MgTa₅V₆ (No. 215) / ML-r2SCAN meta-GGA / sunlight absorbed by an opaque piece 37.3 %
Ga₂Cu₂Sc (No. 71) / ML-r2SCAN meta-GGA / elastic constant (C44) 53.0 GPa